These calculated values have been blurred a little, so none is exact.

For the CBO (Al4CO4 relative to YAlO3) for Cmc2_1 Al4CO4(110) on top of Pnma YAlO3(110), the approximate r2SCAN+rVV10 with HSE06 band edges value is about -2.0 eV.
Applied to Pnma CaH2(001) on top of R-3 CrI3(0001), approximate r2SCAN+rVV10 with HSE06 band edges gives the CBO (CaH2 relative to CrI3) as about 3.23 eV.
Q: What is the approximate r2SCAN+rVV10 with HSE06 band edges CBO (Mg4Nb2O9 relative to HfSe2) for P-3c1 Mg4Nb2O9(0001) on top of P-3m1 HfSe2(0001)? A: about 3.90 eV.
The approximate r2SCAN+rVV10 with HSE06 band edges prediction for the CBO (TiO2 relative to CdS) of P4_2/mnm TiO2(110) on top of P6_3mc CdS(11-20) is about -0.26 eV.
Entry for I4/mmm Ca2ZnN2(110) on Pmc21 AlGaN2(010) [wurtzite (10-10)]: approximate r2SCAN+rVV10 with HSE06 band edges CBO (Ca2ZnN2 relative to AlGaN2) = -2.8 eV.
The approximate r2SCAN+rVV10 with HSE06 band edges result for the CBO (HfO2 relative to HgI2) of Pbca HfO2(001) on P42/nmc HgI2(001) is about 2.70 eV.
Modelling R-3c AlF3(10-14) on Pm-3m SrTiO3(110) with approximate r2SCAN+rVV10 with HSE06 band edges, one finds that the CBO (AlF3 relative to SrTiO3) is 4.3 eV.
Using approximate r2SCAN+rVV10 with HSE06 band edges, we find that the CBO (RbDyO2 relative to InGaSb2) for R-3m RbDyO2(0001) on P-4m2 InGaSb2(112) [zincblende (110)] (remark: 4f levels left out) is about 4.65 eV.
